Task: estimate the ML-r2SCAN meta-GGA result for melt-quenched amorphous La-Mg-Al-O (cation ratio La:Mg:Al = 56:38:6) (remark: a learned potential made the glass).
Answer: static dielectric constant 20.7

Task: estimate the ML-r2SCAN meta-GGA result for melt-quenched amorphous (Zr0.57Te0.29Ti0.14)O2 (remark: a learned potential made the glass).
Answer: static dielectric constant 20.7